Compound & Symmetry & System & Theory & Result \\
\hline
K3NaSe2 & No. 72 & 300 K & ML-r2SCAN+rVV10 & isotope-pure lattice thermal conductivity (LTC) 1.46 W/(m K) \\
Cs2BaPu3O12 & No. 2 & 300 K & ML-r2SCAN+U & isotope-pure lattice thermal conductivity (LTC) 1.21 W/(m K) \\
Li2VPH4O8 & Cm & at 300 K & ML-DFT (r2SCAN) & isotope-pure lattice thermal conductivity (LTC) 3.4 W/(m K) \\
Mg9GeP8 & No. 14 & - & ML-r2SCAN+rVV10 & κ_L (avg., isotopically pure, 300 K, r2SCAN-BTE) 1.93 W/(m K) \\
YScNb2O8 & P2/c & at 300 K & ML-DFT (r2SCAN) & isotope-pure lattice thermal conductivity (LTC) 4.2 W/(m K) \\
BaCa4O5 & No. 12 & 300 K & ML-DFT (r2SCAN) & isotope-pure lattice thermal conductivity (LTC) 3.7 W/(m K) \\
Ca2Y3ReBi2O14 & No. 2 & 300 K & ML-DFT (r2SCAN) & isotope-pure lattice thermal conductivity (LTC) 1.85 W/(m K) \\
NaTmGeO4 & Pnma & - & ML-DFT (r2SCAN) & κ_L (avg., isotopically pure, 300 K, r2SCAN-BTE) 5.3 W/(m K) \\